Values estimated by a neural network for materials that may not exist (not first-principles results).

With ML-r2SCAN+rVV10, we obtain for a-Ag31Ge22S47 (remark: a learned potential made the glass) a volumetric mass density of 5.1 g/cc.
Calculations on the junction between SrHfxTi1−xO3 (x = 0.5) and potassium metaantimonate (substrate: PbHf0.5Ge0.5O3(001)) with an ML model of a dielectric-dependent hybrid + spin-orbit coupling (remark: this method failed a lab check) yield a valence band offset (SrHf0.5Ti0.5O3 relative to KSbO3) of 0.2 eV.
Calculations on amorphous P73Cr27 oxynitride with 50% N with ML-r²SCAN (remark: a learned potential made the glass) yield a static k value of 9.
With ML-r2SCAN+rVV10 with HSE06 band edges, we obtain for Pt(001) on LaOBr(001) (matlockite structure) an n-type Schottky barrier of 2.1 eV.